Machine-learning estimates, not calculations

1. 4H-silicon carbide (space group P6₃mc, #186), vacancy-assisted diffusion of substitutional Co on Si sites, q=+2: estimated r²SCAN migration barrier 5.09 eV